Within an ML model of the study of a defect (r2SCAN, against HSE06's band edges), a manganese-on-gallium substitution in trigonal As₁₄Ga₁₂Mg₃ (P3m1, No. 156) (remark: further charges may be stable) is found to have a defect formation energy for a midgap Fermi level, minimized over the allowed atomic chemical potentials of 0.29 eV.
Within ML-r2SCAN+rVV10, rhombohedral Br₁₂NiSc₇ (R3̄, No. 148) is found to have an electron effective mass of 3.5 m0.
Cu₃Sc/amorphous HfO₂ was studied in ML-r2SCAN (remark: a learned potential made the glass; this method failed a lab check), where its effective work function (EWF) equals 3.58 eV.
Within ML-r2SCAN+rVV10 with HSE06 band edges, IrO₂ (100) (P4₂/mnm) on a K₂MgH₄ (001) (I4/mmm) substrate (remark: this method failed a lab check) is found to have an n-type Schottky barrier height of 2.78 eV.